# Approximate values from a learned model for real and hypothetical materials (not simulated directly)

ML-r²SCAN shifted to the HSE06 gap predicts that MgSn₂O₅ in Cmcm, No. 63 has a refractive index extrapolated to infinite wavelength of 1.81. ML-DFT (r2SCAN) predicts that ordered MgTe₀.₅S₁.₅ in P2₁/c, No. 14 has a hole-polaron mass m_pol of 0.71 m₀.